Formula; Method; Remark; Average cation CN
amorphous SiO2-ZrO2-B2O3 (39.1 mol% ZrO2 and 18.3 mol% B2O3, balance SiO2); ML-r2SCAN+rVV10; a learned potential made the glass; 4.36
amorphous Ti oxynitride with 81% N; ML-r2SCAN+rVV10; a learned potential made the glass; 5.27
amorphous Hf82Sc14Y4 oxide; ML-r2SCAN+rVV10; a learned potential made the glass; 6.38
amorphous Nb2O5-La2O3-TiO2 (22.6 mol% La2O3 and 11.3 mol% TiO2, balance Nb2O5); ML-r2SCAN+rVV10; a learned potential made the glass; 6.11
amorphous Zn36In34Ga17Si13 oxide; ML-r2SCAN+rVV10; a learned potential made the glass; 4.71
amorphous Si72Ba28 oxynitride with 42% N; ML-r2SCAN+rVV10; a learned potential made the glass; 4.97
amorphous SiO2-Ta2O5-HfO2 (20.2 mol% HfO2 and 19 mol% Ta2O5, balance SiO2); ML-r2SCAN+rVV10; a learned potential made the glass; 4.72
amorphous In2O3-SiO2-ZnO (33.8 mol% SiO2 and 12.3 mol% ZnO, balance In2O3); ML-r2SCAN+rVV10; a learned potential made the glass; 5.17
amorphous HfO2-SrO-B2O3-SiO2 (27 mol% SrO, 8.6 mol% SiO2 and 8.1 mol% B2O3, balance HfO2); ML-r2SCAN+rVV10; a learned potential made the glass; 5.79
amorphous Co66Ti34 oxynitride with 50% N; ML-r2SCAN+rVV10; a learned potential made the glass; 4.81
amorphous Al2O3/La2O3-doped ZrO2 (13.3 mol% Al2O3 and 7.2 mol% La2O3); ML-r2SCAN+rVV10; a learned potential made the glass; 6.18
amorphous Si0.69Al0.23B0.08O0.88N0.64; ML-r2SCAN+rVV10; a learned potential made the glass; 3.95
amorphous B0.77Si0.23O0.65N0.65; ML-r2SCAN+rVV10; a learned potential made the glass; 3.41
amorphous Al51La28Zr21 oxide; ML-r2SCAN+rVV10; a learned potential made the glass; 5.56
amorphous Ta2O5-SiO2-TiO2-ZrO2 (36 mol% SiO2, 10.1 mol% TiO2 and 10.1 mol% ZrO2, balance Ta2O5); ML-r2SCAN+rVV10; a learned potential made the glass; 5.17
amorphous Nb2O5-PbO (45 mol% PbO, balance Nb2O5); ML-r2SCAN+rVV10; a learned potential made the glass; 5.67
amorphous B0.62Si0.38O1.5N0.13; ML-r2SCAN+rVV10; a learned potential made the glass; 3.41
amorphous SrO-ZrO2-Y2O3-Al2O3 (34.8 mol% ZrO2, 7.9 mol% Y2O3 and 4.5 mol% Al2O3, balance SrO); ML-r2SCAN+rVV10; a learned potential made the glass; 5.93
amorphous Ta2O5-HfO2 (43.9 mol% Ta2O5, balance HfO2); ML-r2SCAN+rVV10; a learned potential made the glass; 5.97
amorphous S45Zn35W20 oxide; ML-r2SCAN+rVV10; a learned potential made the glass; 4.36
amorphous Si0.57Hf0.43O0.98N0.68; ML-r2SCAN+rVV10; a learned potential made the glass; 4.80
amorphous Cu42Hf30Ca28 oxide; ML-r2SCAN+rVV10; a learned potential made the glass; 5.41
amorphous Al2O3/Ta2O5-doped ZrO2 (11.7 mol% Al2O3 and 5.3 mol% Ta2O5); ML-r2SCAN+rVV10; a learned potential made the glass; 6.13
amorphous ZrO2-ZnO (41 mol% ZnO, balance ZrO2); ML-r2SCAN+rVV10; a learned potential made the glass; 5.62
amorphous W0.54Bi0.31Ti0.15O1.07N0.88; ML-r2SCAN+rVV10; a learned potential made the glass; 5.20
amorphous Si0.57B0.26Al0.17O0.99N0.53; ML-r2SCAN+rVV10; a learned potential made the glass; 3.74
amorphous Hf51La26Ta23 oxide; ML-r2SCAN+rVV10; a learned potential made the glass; 6.51
amorphous Sn71Ge18In11 oxide; ML-r2SCAN+rVV10; a learned potential made the glass; 5.67
amorphous MgO-TeO2-ZnO-Al2O3 (32.3 mol% TeO2, 26.9 mol% ZnO and 7.5 mol% Al2O3, balance MgO); ML-r2SCAN+rVV10; a learned potential made the glass; 4.42
amorphous La2O3-doped PbO (1.5 mol% La2O3); ML-r2SCAN+rVV10; a learned potential made the glass; 4.20
amorphous Zr46Te35Bi19 oxide; ML-r2SCAN+rVV10; a learned potential made the glass; 5.33
amorphous HfO2-TiO2-Ta2O5 (31.2 mol% TiO2 and 4.2 mol% Ta2O5, balance HfO2); ML-r2SCAN+rVV10; a learned potential made the glass; 6.19